Estimates for ideal, clean interfaces

Q: What does estimated r2SCAN+rVV10 give for the Nb₃Ge(110) (Pm3̄n)/CdSe(112̄0) (P6₃mc) interface (remark: this method failed a lab check: work of separation)?
A: The work of separation W_sep is 2.02 J/m².